A fitted model's guesses (not first-principles results):

YPdTeO6 (space group R3), Li on Pd's site, in the growth that favours it most / ML-r2SCAN with HSE06 band edges (remark: further charges may be stable) / defect formation energy at mid-gap: 0.94 eV